# Approximate values from a learned model for materials that may not exist (not calculations)

When a hydrogen interstitial in orthorhombic SrSnO₃ (space group Pnma) is calculated with ML-DD-RSH-CAM (remark: further charges may be stable), the transition level ε(0/+) measured from the VBM is 4.8 eV.
When CuTe (001) (Pmmn) on a Ge (100) (Fd3̄m) substrate, lattice match 2 is calculated with ML-r²SCAN+rVV10 (remark: this method failed a lab check), the work of separation is 0.5 J/m2.
We ran ML-HSE06 on tetragonal ordered CdTe₀.₇₅S₀.₂₅ (space group P4̄m2) and found that its high-frequency dielectric constant ε_∞ is 6.6.
When monolayer MoSe2 on PdTe2 is calculated with ML-r²SCAN+rVV10 with HSE06 band edges (remark: this method failed a lab check), the Schottky barrier height for electrons is 0.9 eV.
When trigonal MgZn₂N₂ (space group P3̄m1) is calculated with ML-r2SCAN, the estimated energy band gap is 0.6 eV.
When orthorhombic Sc₂PdAuGa₄ (space group Amm2) is calculated with ML-r2SCAN, the estimated energy band gap is 0.0 eV.
When Sr2ZnI6 (space group P-1) is calculated with ML-r2SCAN, the bulk modulus B is 10 GPa.
When monoclinic Cs₁₀Nd₅Dy₅Se₁₀S₆O₄ (space group P2₁) is calculated with ML-r²SCAN+rVV10, the average electron effective mass is 0.8 mₑ.